Machine-learned estimates follow: all values approximate what the named method would give, and none is a calculation or measurement. Some random noise has been added.

The short answer is that the surrogate HSE06 pairing energy (isolated neutral defects minus neutral pair, positive if bound) for the nearest-neighbour pair of an interstitial Au atom and the W_i defect in zinc-blende GaSb is about 0.4 eV.
For the first-neighbour pair formed by Pt at an interstitial site and Cl on the O sublattice in TiO2 (I41/amd), the surrogate HSE06 pairing energy (isolated neutral defects minus neutral pair, positive if bound) is -0.3 eV.
As for the nearest-neighbour pair of P on the N sublattice and Se substituting for N in cubic BN, the pair binding strength (energy by which the neutral pair lies below its separate neutral constituents) with surrogate HSE06 comes out at 1.1 eV.
Method: surrogate HSE06; property: binding energy (cost of moving the two defects far apart, all species neutral); structure: the centre in Y2O3 (Ia-3) resulting from the capture of an interstitial Zr atom by a single O vacancy; value: 1.7 eV.
For a system consisting of interstitial Mn and one As atom in place of a host O atom in adjacent positions in the Si2N2O (Cmc21) lattice, the surrogate HSE06 binding energy (separated minus paired, all defects neutral) is 4.0 eV.
The entry for bixbyite Y2O3 with Ni at a site normally held by Y sitting right next to substitutional Bi on the O site records the surrogate HSE06 neutral complex binding energy as 3.4 eV.
In surrogate HSE06, the binding energy (separated minus paired, all defects neutral) associated with one Sb atom in place of a host C atom directly beside substitutional Te on the C site in SiC (P63mc) is -0.28 eV.
Going by surrogate HSE06, the defect binding energy (pair and separate parts all uncharged, positive means bound) for substitutional S on the O site and O at an interstitial site in adjacent positions in the HfZrO4 (Pc) lattice should be about 1.0 eV.
In this work, the binding energy for a complex of Ti occupying one C site and substitutional Re at nearest-neighbour separation in diamond (remark: all defects neutral) at the surrogate HSE06 level is 1.18 eV.
For the binding energy (energy released when two neutral defects form a neutral pair) for an interstitial Zr atom in the first coordination shell of a single Sc atom replacing Cu in cuprite Cu2O, the surrogate HSE06 value is about 2.04 eV.
